Pm-3m TiIr3(100)/P6_3/mmc WSe2(0001) Schottky contact / ML-r²SCAN+rVV10 with HSE06 band edges (remark: this method failed a lab check) / n-type Schottky barrier height 0.60 eV
Ba2SrAlSi2 (Ibam), (101) surface / ML-r2SCAN / adsorption energy of H2O calculated with the r²SCAN functional -0.92 eV
BiSBr (Pnma) / ML-r²SCAN and r²SCAN+rVV10 / clamped-ion dielectric permittivity ε(∞) 7.48
Ag2HfSe2S (Cmc2_1) / ML-r²SCAN and r²SCAN+rVV10 / static relative permittivity 10.8
K5SiO4(OH) (Pmm2) / ML-r2SCAN (remark: without LO-TO splitting) / top zone-centre optical mode 2889 cm-1
FePt8 (I4/mmm), (301) surface plane / ML-r2SCAN / electron work function 5.54 eV
Hg(OH)2 (P4_2/mnm) / ML-r²SCAN and r²SCAN+rVV10 / static relative permittivity 7.5
monolayer WSe2 on Au(111) / ML-r²SCAN+rVV10 / ideal work of separation (unrelaxed) 0.62 J/m2
fcc Pt, dilute Ru solute / ML-r2SCAN / heat of solution with respect to the pure elemental solute -0.08 eV
PdCu6Au6Sc3 (P4/mmm), (100) surface plane / ML-r2SCAN / surface formation energy 1.38 J/m2
Ca2Sc3Sn2SbPt2 (P2/m) / ML-r2SCAN / compression modulus 71 GPa
ZrPt5In (Cmmm), (010) surface plane / ML-r2SCAN / electron work function 4.34 eV